According to ML-r2SCAN, Vac_Zn× in α-V2Zn3O8 (under zinc-rich conditions) has a formation energy of 6.21 eV. At the ML-r2SCAN level, a neutral N vacancy in PuThN2 (R-3m) (N-rich) shows a formation energy of 4.26 eV.